Estimated by a model fitted to DFT

ML-estimated r2SCAN+rVV10 predicts that Pnma ZrGe(001) on Cmcm NbB(111) has an ideal work of separation (W$_{sep}$) of 3.13 J/m2.
ML-estimated r2SCAN+rVV10 gives Ir$_{3}$Ge$_{7}$ (100) [Im-3m] on a Ca$_{4}$P$_{2}$O (001) [I4/mmm] substrate (remark: this method failed a lab check: work of separation) an ideal work of separation (W$_{sep}$) of 1.36 J/m2.
ML-estimated r2SCAN+rVV10 gives NiS (11-20) [R3m] on a ZrO$_{2}$ (110) [P2$_{1}$/c] substrate (remark: this method failed a lab check: work of separation) an ideal work of separation (W$_{sep}$) of 0.6 J/m2.
ML-estimated r2SCAN+rVV10 predicts that Ba$_{3}$P$_{14}$ (010) [P2$_{1}$/c] on a GaN (10-10) [P6$_{3}$mc] substrate has an ideal work of separation (W$_{sep}$) of 0.95 J/m2.
ML-estimated r2SCAN+rVV10 gives BeTe (110) [F-43m] on a LaRhO$_{3}$ (100) [Pnma] substrate an ideal work of separation (W$_{sep}$) of 2.16 J/m2.
ML-estimated r2SCAN+rVV10 gives NiMnSb (110) [F-43m] on a Ge (111) [Fd-3m] substrate (remark: this method failed a lab check: work of separation) an ideal work of separation (W$_{sep}$) of 1.78 J/m2.
ML-estimated r2SCAN+rVV10 gives a film of Pd (111) on CuAl2-type W$_{2}$B (101) (remark: this method has passed no lab check, and failed one on pairs that react) a separation work of 4.8 J/m2.
ML-estimated r2SCAN+rVV10 gives ZrTe (10-10) [P-6m2] on a Na$_{2}$Te (110) [Fm-3m] substrate (remark: this method failed a lab check: work of separation) an ideal work of separation (W$_{sep}$) of 0.28 J/m2.
ML-estimated r2SCAN+rVV10 gives MoO$_{2}$ (001) [P4$_{2}$/mnm] on an Ag$_{2}$SiO$_{3}$ (001) [P2$_{1}$2$_{1}$2$_{1}$] substrate (remark: this method failed a lab check: work of separation) an ideal work of separation (W$_{sep}$) of 1 J/m2.
ML-estimated r2SCAN+rVV10 gives R-3 BaSnF6(10-10) on C2/c BiVO4(010) an ideal work of separation (W$_{sep}$) of 0.51 J/m2.
ML-estimated r2SCAN+rVV10 predicts that TbTe (100) [Fm-3m] on an AlSb (100) [F-43m] substrate (remark: this method failed a lab check: work of separation) has an ideal work of separation (W$_{sep}$) of 1.11 J/m2.
ML-estimated r2SCAN+rVV10 predicts that SrHg (100) [Pm-3m] on a NaBiO$_{3}$ (0001) [R-3] substrate (remark: this method failed a lab check: work of separation) has an ideal work of separation (W$_{sep}$) of 3.86 J/m2.
ML-estimated r2SCAN+rVV10 predicts that LiF (100) [Fm-3m] on a BiVO$_{4}$ (010) [C2/c] substrate has an ideal work of separation (W$_{sep}$) of 0.34 J/m2.
ML-estimated r2SCAN+rVV10 gives LuIr$_{2}$ (111) [Fd-3m] on a VIr$_{3}$ (100) [Pm-3m] substrate an ideal work of separation (W$_{sep}$) of 5.49 J/m2.
ML-estimated r2SCAN+rVV10 gives SrTl (100) [Pm-3m] on a MoS$_{2}$ (0001) [P6$_{3}$/mmc] substrate (remark: this method failed a lab check: work of separation) an ideal work of separation (W$_{sep}$) of 1.45 J/m2.
ML-estimated r2SCAN+rVV10 gives Pm-3m Cu3Au(100) on P6/mmm SrPd5(10-10) an ideal work of separation (W$_{sep}$) of 3.42 J/m2.
ML-estimated r2SCAN+rVV10 gives P63/mcm Hf5Si3(10-10) on P63/mmc Nb2GaC(0001) an ideal work of separation (W$_{sep}$) of 4.73 J/m2.
ML-estimated r2SCAN+rVV10 predicts that SrRuO$_{3}$ (010) [Pnma] on a K$_{2}$Se$_{3}$ (010) [Cmc2$_{1}$] substrate (remark: this method failed a lab check: work of separation) has an ideal work of separation (W$_{sep}$) of 1.28 J/m2.
ML-estimated r2SCAN+rVV10 gives P-6m2 MoP(10-11) on Fm-3m Co2FeSi(111) an ideal work of separation (W$_{sep}$) of 4.48 J/m2.
ML-estimated r2SCAN+rVV10 gives Ta$_{2}$C (0001) [P-3m1] on a Co$_{2}$Si (101) [Pnma] substrate an ideal work of separation (W$_{sep}$) of 5.82 J/m2.
ML-estimated r2SCAN+rVV10 gives Au (110) [Fm-3m] on a KCl (100) [Fm-3m] substrate (remark: this method failed a lab check: work of separation) an ideal work of separation (W$_{sep}$) of 0.42 J/m2.
ML-estimated r2SCAN+rVV10 predicts that Pnma NiSi(001) on Pm-3m CoAl(110) has an ideal work of separation (W$_{sep}$) of 3.51 J/m2.
ML-estimated r2SCAN+rVV10 gives Fm-3m KI(110) on P-3m1 CaZn2P2(0001) an ideal work of separation (W$_{sep}$) of 0.32 J/m2.
ML-estimated r2SCAN+rVV10 predicts that a film of Au (001) on lithium niobate-type LiNbO$_{3}$ (11−20) (remark: this method failed a lab check: a work of adhesion's change between two substrates) has a separation work of 0.67 J/m2.
ML-estimated r2SCAN+rVV10 gives Cu (110) [Fm-3m] on a NiMnSb (111) [F-43m] substrate an ideal work of separation (W$_{sep}$) of 3.3 J/m2.
ML-estimated r2SCAN+rVV10 predicts that NiSb (10-11) [P6$_{3}$/mmc] on a Bi$_{2}$O$_{2}$Se (101) [I4/mmm] substrate (remark: this method failed a lab check: work of separation) has an ideal work of separation (W$_{sep}$) of 1.2 J/m2.
ML-estimated r2SCAN+rVV10 gives AlInAs$_{2}$ (001) [P-4m2] [zincblende (100)] on a SrWO$_{4}$ (001) [I4$_{1}$/a] substrate an ideal work of separation (W$_{sep}$) of 0.41 J/m2.
ML-estimated r2SCAN+rVV10 gives P6/mmm NbB2(0001) on P-3m1 PtTe2(0001) an ideal work of separation (W$_{sep}$) of 2.3 J/m2.
ML-estimated r2SCAN+rVV10 predicts that ZrRu (111) [Pm-3m] on a SmSF (001) [P4/nmm] substrate (remark: this method failed a lab check: work of separation) has an ideal work of separation (W$_{sep}$) of 2.28 J/m2.
ML-estimated r2SCAN+rVV10 gives Hf$_{2}$N$_{2}$S (0001) [P-3m1] on a MgO$_{2}$H$_{2}$ (0001) [P-3m1] substrate an ideal work of separation (W$_{sep}$) of 0.51 J/m2.
ML-estimated r2SCAN+rVV10 gives Au (111) [Fm-3m] on a Ti$_{2}$N (210) [P4$_{2}$/mnm] substrate an ideal work of separation (W$_{sep}$) of 3.36 J/m2.
ML-estimated r2SCAN+rVV10 predicts that P-6m2 WN(0001) on F-43m LiAlGe(110) (remark: this method failed a lab check: work of separation) has an ideal work of separation (W$_{sep}$) of 3.44 J/m2.